Machine-learning estimates, not calculations

2H-WSe2 [P63/mmc], tantalum atom occupying a tungsten site paired with a fluorine interstitial by ML-predicted HSE06 → binding energy for Ta_W(-1) + F_i(-1) → Ta_W–F_i(-2) -0.32 eV
rutile GeO2, Sb-on-Ge substitution directly beside a single B atom replacing Ge by ML-HSE06 → E_B (neutral) 3.79 eV
corundum (Al2O3), C on O's site next to interstitial Co by ML-predicted HSE06 → E_B (neutral) 5.06 eV
bixbyite Y2O3, C interstitial adjacent to Na occupying one Y site by surrogate HSE06 → binding energy with pair and constituents neutral 5.59 eV
zinc-blende InP [F-43m], first-neighbour pair formed by a single Ge atom replacing In and Nb on the In sublattice by ML-predicted HSE06 → binding energy (positive if they attract) (between neutral defects) 0.03 eV
2H-MoS2, complex of substitutional Sc on the Mo sublattice and a Si_Mo substitution by estimated HSE06 → pair binding energy for a Fermi level at the conduction band's bottom -0.93 eV
β-Si3N4, complex of Ti substituting for Si and Zn in place of one Si atom by ML-HSE06 → binding energy associated with Ti_Si(0) + Zn_Si(-2) → Ti_Si–Zn_Si(-2) 0.24 eV
hexagonal La2O3 [P-3m1], Sc on La's site next to interstitial Li by surrogate HSE06 → binding energy associated with Sc_La(-1) + Li_i(0) → Sc_La–Li_i(-1) 0.43 eV
bromellite (BeO), Li on the Be site beside a C_O substitution by ML-HSE06 → binding energy with pair and constituents neutral 3.25 eV
cubic BAs [F-43m], nearest-neighbor pair of a P_As substitution and indium on the boron site by ML-HSE06 → binding energy at E_F = mid-gap 0.28 eV
monoclinic HfO2 [P21/c], nearest-neighbor pair of titanium in place of one hafnium atom and silver substituting for hafnium by ML-estimated HSE06 → charge-conserving binding energy for Ag_Hf(-1) + Ti_Hf(0) → Ag_Hf–Ti_Hf(-1) 0.4 eV
silicon, interstitial Cr next to interstitial Fe by ML-estimated HSE06 → neutral binding energy 0.56 eV
crystalline InGaZnO4, with Ga and Zn ordered in rows, Zn_In substitutional defect next to one Ag atom in place of a host Ga atom by ML-HSE06 → binding energy (positive if they attract) (Ag_Ga(0) + Zn_In(0) → Ag_Ga–Zn_In(0)) 0.54 eV
monoclinic ZrO2 [P21/c], complex of Ga substituting for Zr and a Ni_i interstitial by ML-estimated HSE06 → complex binding energy, Ga_Zr(-1) + Ni_i(-1) → Ga_Zr–Ni_i(-2) 0.71 eV
CuAu-I ordered InGaAs2 [P-4m2], Si atom occupying an In site paired with Y in place of one Ga atom, an ordered alloy by ML-estimated HSE06 → equilibrium binding energy at the conduction band's bottom 0.17 eV
β-Ga2O3, Li_Ga-Ga_i pair by surrogate HSE06 → binding energy (positive if they attract) (Fermi level at the host's own trapped hole's level) 1.38 eV
Cu2O [Pn-3m], B on Cu's site next to Na on Cu's site by ML-estimated HSE06 → binding energy with the Fermi level at the conduction band's bottom 0.3 eV
HfZrO4 [Pc], one Ta atom in place of a host Zr atom immediately neighbouring an extra N atom between lattice sites, an ordered alloy by ML-predicted HSE06 → binding energy when E_F lies at the host's own trapped hole's level -0.94 eV
zinc-blende ZnS [F-43m], complex of one Na atom in place of a host Zn atom and the W_Zn substitutional defect at nearest-neighbour separation by estimated HSE06 → binding energy of the pair in charge state +1 0.89 eV
wurtzite GaN, first-neighbour pair formed by one Y atom in place of a host Ga atom and the Te-on-N substitution by ML-HSE06 → binding energy with the Fermi level at the valence band's top 0.17 eV
cubic BN, Cu_i interstitial paired with interstitial F by surrogate HSE06 → energy released by the reaction Cu_i(+1) + F_i(-1) → Cu_i–F_i(0) 1.49 eV
α-SnO [P4/nmm], Al_Sn-Si_O complex by ML-estimated HSE06 → binding energy (positive if they attract) (Al_Sn(+1) + Si_O(+4) → Al_Sn–Si_O(+5)) 1.56 eV
rutile (TiO2), complex of a C_O substitution and a Co interstitial by ML-HSE06 → energy released by the reaction C_O(-2) + Co_i(+1) → C_O–Co_i(-1) 0.57 eV
cubic GaAs, Fe at an interstitial site directly beside S on the As sublattice by ML-estimated HSE06 → fixed-charge binding energy for S_As(+1) + Fe_i(+1) → S_As–Fe_i(+2) -0.38 eV